Surrogate-model predictions for materials that may not exist:

At the ML-r2SCAN+rVV10 with HSE06 band edges level, an interstitial H atom in rhombohedral Mg2 P2 Se6 in #148 (growth conditions most conducive to defect formation) (remark: further charges may be stable) shows a formation energy with the Fermi level at midgap of 1.69 eV.
According to ML-DFT-HSE06, triclinic GaH30C18NO8 in #2 has an estimated band-gap energy of 4.60 eV.